Q: What does ML-r2SCAN+rVV10 with HSE06 band edges give for Sn on In's site in CdIn4As4S (space group R3m) (remark: further charges may be stable)?
A: The charge-state transition level (0/−) referenced to the VBM is 0.91 eV.

Task: estimate the ML-r2SCAN with HSE06 band edges result for the fluorine self-interstitial in SrSiF6 (space group R-3m) (remark: further charges may be stable).
Answer: charge-state transition level (0/−) referenced to the VBM 3.22 eV